1. melt-quenched amorphous Si-La-Zn-O (cation ratio Si:La:Zn = 59:35:6): ML-r2SCAN+rVV10 (remark: a learned potential made the glass) per-atom formation energy -3.23 eV atom⁻¹
2. melt-quenched amorphous Zr27.8Lu9.8O46.8N15.6: ML-r2SCAN+rVV10 (remark: a learned potential made the glass) per-atom formation energy -3.17 eV atom⁻¹
3. melt-quenched amorphous arsenic-antimony-selenium (64 at.% As, 15 at.% Sb and 21 at.% Se): ML-r2SCAN+rVV10 (remark: a learned potential made the glass) per-atom formation energy 0.06 eV atom⁻¹
4. amorphous Si38N37H16C9 at 2.278 g/cm³: ML-r2SCAN+rVV10 (remark: a learned potential made the glass) per-atom formation energy -0.63 eV atom⁻¹
5. amorphous W74Ti26: ML-r2SCAN (remark: a learned potential made the glass) per-atom formation energy 0.30 eV atom⁻¹
6. amorphous magnesium-silicon-arsenic (65 at.% Mg, 10 at.% Si and 25 at.% As): ML-r2SCAN+rVV10 (remark: a learned potential made the glass) per-atom formation energy -0.36 eV atom⁻¹
7. amorphous Hf54Nb46: ML-r2SCAN (remark: a learned potential made the glass) per-atom formation energy 0.13 eV atom⁻¹
8. melt-quenched amorphous Sn-Zn-Al-Ga-O (cation ratio Sn:Zn:Al:Ga = 40:32:16:12): ML-r2SCAN+rVV10 (remark: a learned potential made the glass) per-atom formation energy -1.96 eV atom⁻¹
9. melt-quenched amorphous gallium-tellurium-selenium (33 at.% Ga, 45 at.% Te and 22 at.% Se): ML-r2SCAN+rVV10 (remark: a learned potential made the glass) per-atom formation energy -0.31 eV atom⁻¹
10. melt-quenched amorphous Ta-Ge-Pb-Ti-O (cation ratio Ta:Ge:Pb:Ti = 67:13:12:8): ML-r2SCAN+rVV10 (remark: a learned potential made the glass) per-atom formation energy -2.77 eV atom⁻¹
11. melt-quenched amorphous Si-Zr-Na-O (cation ratio Si:Zr:Na = 52:37:11): ML-r2SCAN+rVV10 (remark: a learned potential made the glass) per-atom formation energy -3.18 eV atom⁻¹
12. amorphous Ni72Ta20W8: ML-r2SCAN (remark: a learned potential made the glass) per-atom formation energy -0.06 eV atom⁻¹
13. melt-quenched amorphous gallium-silicon-antimony (32 at.% Ga, 42 at.% Si and 26 at.% Sb): ML-r2SCAN+rVV10 (remark: a learned potential made the glass) per-atom formation energy 0.11 eV atom⁻¹
14. melt-quenched amorphous Ba-doped SiO2 (13 cation % Ba): ML-r2SCAN+rVV10 (remark: a learned potential made the glass) per-atom formation energy -3.03 eV atom⁻¹
15. amorphous Si33As10Ge2Se55: ML-r2SCAN+rVV10 (remark: a learned potential made the glass) per-atom formation energy -0.28 eV atom⁻¹
16. melt-quenched amorphous K/Ti-doped SiO2 (6 cation % K and 6 cation % Ti): ML-r2SCAN+rVV10 (remark: a learned potential made the glass) per-atom formation energy -2.99 eV atom⁻¹
17. melt-quenched amorphous Ti-Hf-La-O (cation ratio Ti:Hf:La = 44:35:21): ML-r2SCAN+rVV10 (remark: a learned potential made the glass) per-atom formation energy -3.60 eV atom⁻¹
18. melt-quenched amorphous germanium-tellurium-selenium (40 at.% Ge, 54 at.% Te and 6 at.% Se): ML-r2SCAN+rVV10 (remark: a learned potential made the glass) per-atom formation energy 0.04 eV atom⁻¹
19. melt-quenched amorphous bismuth-antimony-sulfur (51 at.% Bi, 4 at.% Sb and 45 at.% S): ML-r2SCAN+rVV10 (remark: a learned potential made the glass) per-atom formation energy -0.21 eV atom⁻¹
20. amorphous iron-cobalt-zirconium-bismuth (63 at.% Fe, 23 at.% Co, 10 at.% Zr and 4 at.% Bi): ML-r2SCAN (remark: a learned potential made the glass) per-atom formation energy 0.07 eV atom⁻¹
21. amorphous cobalt-zirconium (79 at.% Co and 21 at.% Zr): ML-r2SCAN (remark: a learned potential made the glass) per-atom formation energy -0.04 eV atom⁻¹
22. amorphous Hf51Si37Ca12 oxynitride with 65% N: ML-r2SCAN+rVV10 (remark: a learned potential made the glass) per-atom formation energy -2.11 eV atom⁻¹
23. amorphous niobium-aluminum-zirconium (59 at.% Nb, 22 at.% Al and 19 at.% Zr): ML-r2SCAN (remark: a learned potential made the glass) per-atom formation energy -0.03 eV atom⁻¹
24. melt-quenched amorphous Ti-Al-O (cation ratio Ti:Al = 62:38): ML-r2SCAN+rVV10 (remark: a learned potential made the glass) per-atom formation energy -3.27 eV atom⁻¹
25. amorphous cobalt-niobium-hafnium (72 at.% Co, 18 at.% Nb and 10 at.% Hf): ML-r2SCAN (remark: a learned potential made the glass) per-atom formation energy 0.02 eV atom⁻¹
26. amorphous titanium-calcium-tungsten (67 at.% Ti, 27 at.% Ca and 6 at.% W): ML-r2SCAN (remark: a learned potential made the glass) per-atom formation energy 0.29 eV atom⁻¹
27. amorphous Zr72Ni28 oxide: ML-r2SCAN+rVV10 (remark: a learned potential made the glass) per-atom formation energy -3.30 eV atom⁻¹
28. melt-quenched amorphous Hf-Nb-Y-O (cation ratio Hf:Nb:Y = 42:39:19): ML-r2SCAN+rVV10 (remark: a learned potential made the glass) per-atom formation energy -3.41 eV atom⁻¹
29. melt-quenched amorphous boron-carbon-nitrogen (27 at.% B, 64 at.% C and 9 at.% N, 2.743 g/cc): ML-r2SCAN+rVV10 (remark: a learned potential made the glass) per-atom formation energy 0.31 eV atom⁻¹
30. melt-quenched amorphous chromium-silicon-hydrogen (65 at.% Cr, 25 at.% Si and 10 at.% H, 2.117 g/cc): ML-r2SCAN+rVV10 (remark: a learned potential made the glass) per-atom formation energy 0.23 eV atom⁻¹
31. amorphous Si48Y34Ga18 oxynitride with 30% N: ML-r2SCAN+rVV10 (remark: a learned potential made the glass) per-atom formation energy -2.56 eV atom⁻¹
32. melt-quenched amorphous Bi/La-doped SiO2 (10 cation % Bi and 6 cation % La): ML-r2SCAN+rVV10 (remark: a learned potential made the glass) per-atom formation energy -2.89 eV atom⁻¹